A fitted model's guesses (not simulated directly):

Formula, Symmetry, Theory, Unscreened plasma frequency [eV]
Ti2PS2, R-3m, ML-r2SCAN+rVV10, 3.44
Hf3Pt12Al, P4/mmm, ML-r2SCAN, 2.39
Re2RuB6, Cmcm, ML-r2SCAN, 3.92
Y3IrAl3GaSi, P-6, ML-r2SCAN, 2.49